Machine-learning estimates for real and hypothetical materials (not simulated directly).

Q: What does ML-r²SCAN+rVV10 give for P21/c ZrO2(111) on Pnma CuSbS2(001) (remark: this method failed a lab check)?
A: The work of separation is 0.65 J/m².

Task: estimate the ML-r²SCAN+rVV10 result for a RbBr(110) (Fm-3m)/AlInAs2(100) (P-4m2) [zincblende (110)] stack (remark: this method failed a lab check).
Answer: work of separation 0.42 J/m²

Task: estimate the ML-r²SCAN+rVV10 result for an IrSi(011) (Pnma)/NdOCl(001) (P4/nmm) stack (remark: this method failed a lab check).
Answer: work of separation 0.35 J/m²

Task: estimate the ML-r²SCAN+rVV10 result for a ScSi(010) (Cmcm)/CoCr2O4(100) (Fd-3m) stack (remark: this method failed a lab check).
Answer: work of separation 2.94 J/m²

Task: estimate the ML-r²SCAN+rVV10 result for a CaCrO4(100) (I4_1/amd)/YGe(111) (Cmcm) stack (remark: this method failed a lab check).
Answer: work of separation 1.67 J/m²

Task: estimate the ML-r²SCAN+rVV10 result for a CsPbF3(110) (Pm-3m)/MoSe2(0001) (P6_3/mmc) stack (remark: this method failed a lab check).
Answer: work of separation 0.22 J/m²

Task: estimate the ML-r²SCAN+rVV10 result for an Ag3PSe4(010) (Pmn2_1)/ZnSnAs2(110) (I-42d) stack (remark: this method failed a lab check).
Answer: work of separation 0.59 J/m²

Q: What does ML-r²SCAN+rVV10 give for a XeF3(10-1) (P2_1/c)/GdNbO4(22-1) (C2/c) stack (remark: this method failed a lab check)?
A: The work of separation is 1.21 J/m².